Machine-learning estimates, not calculations

According to ML-r²SCAN, tungsten diffusing interstitially in corundum Al2O3 (q = +1) has a migration barrier of 2.85 eV.
At the estimated HSE level, palladium diffusing interstitially in orthorhombic YF3 (q = 0) shows a migration barrier of 0.75 eV.
According to estimated HSE, a zinc dopant on a titanium site complexed with a titanium vacancy in anatase TiO2 (I41/amd) (remark: shallow levels aren't counted) has a transition level above valence band (+1/0) of 0.75 eV.
At the ML-predicted HSE level, an antimony dopant on a germanium site complexed with a strontium dopant on a germanium site in argutite (GeO2) shows a binding energy (positive if they attract) (Sb_Ge(+1) + Sr_Ge(-2) → Sb_Ge–Sr_Ge(-1)) of 0.79 eV.
According to ML-estimated HSE, a magnesium dopant on a cerium site complexed with an yttrium dopant on a cerium site in ceria (CeO2) (remark: shallow levels aren't counted) has a transition level above valence band (+1/0) of 0.78 eV.
At the ML-HSE level, a carbon interstitial defect complexed with a chlorine interstitial defect in Si (remark: shallow levels aren't counted) shows a transition level above valence band (+1/0) of 0.46 eV.
According to ML-predicted HSE, a copper dopant on a hafnium site complexed with a sulfur dopant on an oxygen site in m-HfO2 has a binding energy (positive if they attract) (Fermi level at the conduction band's bottom) of 1.36 eV.
According to ML-HSE, chromium on a lattice site complexed with interstitial carbon in C (Fd-3m) has a binding energy (positive if they attract) (Cr_C(-1) + C_i(-1) → Cr_C–C_i(-2)) of 4.23 eV.